# Approximate values from a learned model for possibly hypothetical materials (not first-principles results)

Y3Mg3Mn3In4 [F-43m] / ML-r2SCAN meta-GGA / ε″ (interband, 1.5 eV): 25
BaSrCu4Au8 [I-4m2] / ML-r2SCAN meta-GGA / ε″ (interband, 1.5 eV): 21
Hf3Cu9O16 [P-6] / ML-r2SCAN meta-GGA / ε″ (interband, 1.5 eV): 5.2
Ga₄LaNi₂Sr [Amm2, orthorhombic] / ML-r2SCAN meta-GGA / ε″ (interband, 1.5 eV): 19
Al₂Pd₇Ru₂Sr [R3̄m, rhombohedral] / ML-r2SCAN meta-GGA / ε″ (interband, 1.5 eV): 30
CrMo₆W [P4/mmm, tetragonal] / ML-r2SCAN meta-GGA / ε″ (interband, 1.5 eV): 38
Au₂GeSc [Cmcm, orthorhombic] / ML-r2SCAN meta-GGA / ε″ (interband, 1.5 eV): 25
BaCuGa₂Ir [P6̄m2, hexagonal] / ML-r2SCAN meta-GGA / ε″ (interband, 1.5 eV): 17